Surrogate-model predictions.

ML-r2SCAN with HSE06 band edges run on SrSn3Te4 (R-3m, No. 166), Cl substitutional on Te, growth conditions most conducive to defect formation (remark: further charges may be stable) finished: ΔHf (EF = E_VBM + Eg/2) = 0.93 eV
ML-HSE06 hybrid DFT run on SrMoON2 (P1, No. 1), Sr antisite on the Mo site (remark: further charges may be stable) finished: (0/-1) charge transition level above the VBM = 0.71 eV
ML-r2SCAN+rVV10 with HSE06 band edges run on Sr2MgBiSb (Cmc21, No. 36), Al substitutional on Sb (remark: further charges may be stable) finished: (0/-1) charge transition level above the VBM = 0.49 eV
ML-r2SCAN and r2SCAN+rVV10 run on Al2InAuSe2S2 (P21/m) finished: ε_inf = 6.68